The standard ML-estimated bandgap of Ga0.6Sb1.4Te0.06 is 0.36 eV.
The standard ML-estimated bandgap of Sc0.1Ga0.9NO0.05 is 3.28 eV.